Neural-network predictions for real and hypothetical materials (not first-principles results):

[ML-r2SCAN+U and HSE06] hexagonal LiMnSbO3 (P-6, No. 174): maximum d_33 over all directions = 13 pC/N
[ML-r2SCAN+U and HSE06] rhombohedral NdBi3(BO3)4 (R32, No. 155): maximum d_33 over all directions = 17 pC/N
[ML-r2SCAN] rhombohedral AlTa3(VO4)6 (R3, No. 146): maximum d_33 over all directions = 4 pC/N
[ML-r2SCAN and HSE06] Gd7YO12 (I212121): maximum d_33 over all directions = 0 pC/N
[ML-r2SCAN] PuTi3O8 (P1): maximum d_33 over all directions = 11 pC/N
[ML-r2SCAN] monoclinic MgCdS2 (Cm, No. 8): maximum d_33 over all directions = 7 pC/N
[ML-r2SCAN] Ba3Ga3TaSi2Te14 (P321): maximum d_33 over all directions = 8 pC/N
[ML-r2SCAN+rVV10 and r2SCAN] monoclinic Mg3TeSe2 (Cc, No. 9): maximum d_33 over all directions = 5 pC/N
[ML-r2SCAN] La4AsO3Cl3 (P63mc): maximum d_33 over all directions = 6 pC/N
[ML-r2SCAN+rVV10 and r2SCAN] Cs2Cd2SbBr9 (R3m): maximum d_33 over all directions = 9 pC/N
[ML-r2SCAN] monoclinic Nb3GaNiSnSbIr2 (P2_1, No. 4): maximum d_33 over all directions = 4 pC/N
[ML-r2SCAN] AgCd2BS4 (Pmn21): maximum d_33 over all directions = 6 pC/N